Machine-learning estimates for possibly hypothetical materials (not simulated directly).

Calculations on the interface of Al0.875Ga0.125P0.8125Sb0.1875 with aluminum phosphide, strained to InP (001) with ML-HSE06 + SOC (remark: this method failed a lab check) yield a valence band lineup (Al0.875Ga0.125P0.8125Sb0.1875 measured from AlP) of 0.40 eV.
Calculations on the interface of In0.125Al0.3125Ga0.5625N with InxAl1−xN (x = 0.0625), strained to Al0.8125Ga0.1875N (0001) with ML-HSE06 + SOC (remark: this method failed a lab check) yield a valence band lineup (In0.125Al0.3125Ga0.5625N measured from In0.0625Al0.9375N) of 0.63 eV.
Calculations on the interface of In0.375Al0.625As0.4375Sb0.5625 with aluminum antimonide, strained to InP (001) with ML-HSE06 + SOC (remark: this method failed a lab check) yield a valence band lineup (In0.375Al0.625As0.4375Sb0.5625 measured from AlSb) of -0.11 eV.
With ML-HSE06 + SOC, we obtain for the interface of In0.1875Al0.0625Ga0.75Sb with indium phosphide, strained to InP (110) (remark: this method failed a lab check) a valence band lineup (In0.1875Al0.0625Ga0.75Sb measured from InP) of 1.38 eV.
Calculations on the interface of Si1−xGex (x = 0.3125) with zinc selenide, strained to Si0.75Ge0.25 (001) with ML-HSE06 + SOC (remark: this method failed a lab check) yield a valence band lineup (Si0.6875Ge0.3125 measured from ZnSe) of 0.78 eV.
With ML-HSE06 + SOC, we obtain for In0.4375Ga0.5625As0.9375Sb0.0625/GaP on AlAs0.625Sb0.375(001) (remark: this method failed a lab check) a valence band lineup (In0.4375Ga0.5625As0.9375Sb0.0625 measured from GaP) of 0.16 eV.
With ML-HSE06 + SOC, we obtain for the interface of In0.375Al0.25Ga0.375N with zinc oxide, strained to In0.3125Al0.6875N (0001) (remark: this method failed a lab check) a valence band lineup (In0.375Al0.25Ga0.375N measured from ZnO) of 0.11 eV.
Calculations on the interface of InxGa1−xAs (x = 0.375) with InxGa1−xAs (x = 0.9375), strained to InP (001) with ML-HSE06 + SOC (remark: this method failed a lab check) yield a valence band lineup (In0.375Ga0.625As measured from In0.9375Ga0.0625As) of -0.08 eV.
Calculations on the interface of InxAl1−xP (x = 0.8125) with InxGa1−xP (x = 0.9375), strained to InAs (001) with ML-HSE06 + SOC (remark: this method failed a lab check) yield a valence band lineup (In0.8125Al0.1875P measured from In0.9375Ga0.0625P) of -0.05 eV.
With ML-HSE06 + SOC, we obtain for the interface of Al0.625Ga0.375As0.875Sb0.125 with Al0.5625Ga0.4375As0.625Sb0.375, strained to AlP (001) (remark: this method failed a lab check) a valence band lineup (Al0.625Ga0.375As0.875Sb0.125 measured from Al0.5625Ga0.4375As0.625Sb0.375) of -0.43 eV.
With ML-HSE06 + SOC, we obtain for the interface of Si1−xGex (x = 0.90625) with MgS1−xSex (x = 0.125), strained to Ge (110) (remark: this method failed a lab check) a valence band lineup (Si0.09375Ge0.90625 measured from MgS0.875Se0.125) of 2.54 eV.
With ML-HSE06 + SOC, we obtain for Si0.9375Ge0.0625/Zn0.375Cd0.625S on GaP(110) (remark: this method failed a lab check) a valence band lineup (Si0.9375Ge0.0625 measured from Zn0.375Cd0.625S) of 1.24 eV.